* B6IrScSnW3 (Pmm2): ML-r²SCAN avg. Im ε_inter for λ from 800 to 2500 nm 32
* Pd5TiZr2 (Pbam): ML-r²SCAN avg. Im ε_inter for λ from 800 to 2500 nm 36
* B2PrPt3 (P6/mmm): ML-r²SCAN avg. Im ε_inter for λ from 800 to 2500 nm 26
* Hf3Zr2Bi3 (P63/mcm): ML-r²SCAN avg. Im ε_inter for λ from 800 to 2500 nm 31